AlxGa1−xSb (x = 0.1875)/GaAs1−xSbx (x = 0.125) heterojunction on a (001) GaAs substrate by ML-HSE06+SOC (remark: this method failed a lab check) → VBO (Al0.1875Ga0.8125Sb − GaAs0.875Sb0.125) 0.9 eV
In0.8125Ga0.1875As/GaAs0.5Sb0.5 on InP(001) by ML-HSE06+SOC (remark: this method failed a lab check) → VBO (In0.8125Ga0.1875As − GaAs0.5Sb0.5) -0.3 eV